Estimates for ideal, clean interfaces

| crystal | functional | remark | ideal work of separation (W_sep) [J m-2] |
|---|---|---|---|
| P6/mmm TaB2 (0001)/I-42d CuGaS2 (101) junction | surrogate r2SCAN+rVV10 | this method failed a lab check: work of separation | 2.6 |
| Cmc21 Sr2Nb2O7(010) on F-43m SiGe(110) | surrogate r2SCAN+rVV10 | - | 1.2 |
| P6_3/mmc Ta3AlC2 (0001)/Fm-3m Pt (100) junction | surrogate r2SCAN+rVV10 | - | 6.7 |
| Pnma Ni2Ge(100) on P4/mmm FePt(100) | surrogate r2SCAN+rVV10 | - | 4 |
| I4_1md NbAs (101)/Fm-3m Pd (100) junction | surrogate r2SCAN+rVV10 | - | 3.7 |
| P6/mmm TaB2 (0001)/Fd-3m LaPt2 (110) junction | surrogate r2SCAN+rVV10 | - | 4.2 |
| Pm-3m ScAl3 (100)/I-42d MgSiAs2 (001) junction | surrogate r2SCAN+rVV10 | this method failed a lab check: work of separation | 1.8 |
| Cmcm FeAl6 (001)/P6_3/mmc Ta4AlC3 (0001) junction | surrogate r2SCAN+rVV10 | - | 4 |